Machine-learning estimates, not calculations

We ran ML-estimated r2SCAN+rVV10 on P63/mmc Ta4AlC3(0001) on C2/m TaSb2(10-1) and found that its W_sep is 2.41 J/m^2. We ran ML-estimated r2SCAN+rVV10 on TiSi2(021) [Cmcm] grown on Cu3Au(110) and found that its W_sep is 3.09 J/m^2. We ran ML-estimated r2SCAN+rVV10 on LaSe(100) grown on SrGa4(103) and found that its W_sep is 1.19 J/m^2. We ran ML-estimated r2SCAN+rVV10 on Pm-3m LaPd3(111) on Cmcm Hf3AlN(001) and found that its W_sep is 2.89 J/m^2.